Properties predicted by machine learning for real and hypothetical materials (not first-principles results).

Ba8Sc (space group No. 139), (411) surface plane
functional: ML-r²SCAN
surface energy σ: 0.34 J/m^2